{"formula": "Cu2Cd2O5", "sg": "R-3m", "case": "(0001) surface", "xc": "an ML model of the study of adsorption in HSE06+D4 (starting from r²SCAN's structures)", "adsorption energy of CO by HSE06+D4 [eV]": -0.59}
{"formula": "amorphous Ni6Si94 (at.%, 2.312 g/cc)", "xc": "ML-r²SCAN+rVV10", "remark": "a learned potential made the glass", "Young's modulus [GPa]": 115}
{"formula": "AlAgSe2", "sg": "I-42d", "case": "Br replacing Se (Br(Se))", "xc": "ML-r²SCAN with HSE06 band edges", "remark": "further charges may be stable", "transition level above valence band (+1/0) [eV]": 2.28}
{"formula": "BaMgFeF7", "sg": "C2/c", "xc": "ML-r²SCAN+U", "remark": "without LO-TO splitting", "top optical phonon [cm-1]": 585}